Surrogate-model predictions

compound  symmetry  system  theory  result
3C-SiC  -  nearest-neighbor pair of a Bi atom occupying a Si site and Al substituting for C  ML-estimated HSE06  stabilization energy of the pair in Al_C(0) + Bi_Si(+1) → Al_C–Bi_Si(+1) 0.46 eV
zinc-blende ZnTe  -  Cl on Te's site next to Na on Zn's site  ML-predicted HSE06  binding energy evaluated at mid-gap 1.02 eV
β-Ga2O3  -  Ag on Ga's site next to interstitial F  ML-HSE06  complex binding energy, Ag_Ga(0) + F_i(-1) → Ag_Ga–F_i(-1) 1 eV
zinc-blende ZnS  F-43m  complex of Na substituting for Zn and Te occupying one S site at nearest-neighbour separation  estimated HSE06  reaction energy gain for Na_Zn(-1) + Te_S(+2) + 2 h⁺ → Na_Zn–Te_S(+3) 1.55 eV
rutile GeO2  P42/mnm  Sb at a Ge site paired with Se in place of one O atom  surrogate HSE06  binding energy for Sb_Ge(+1) + Se_O(+2) → Sb_Ge–Se_O(+3) -0.79 eV
monoclinic ZrO2  P21/c  Ga in place of one Zr atom next to Te on the O site  estimated HSE06  energy released by the reaction Ga_Zr(-1) + Te_O(+4) → Ga_Zr–Te_O(+3) 2.89 eV
wurtzite GaN  P63mc  nearest-neighbor pair of interstitial nickel and a vacancy on the nitrogen site  ML-HSE06  stabilization energy of the pair in v_N(+1) + Ni_i(+1) → v_N–Ni_i(+2) 0.26 eV
α-quartz SiO2  P3221  Al_Si-Cr_i pair  surrogate HSE06  binding energy (positive if they attract) (Fermi level at the valence band's top) 1.41 eV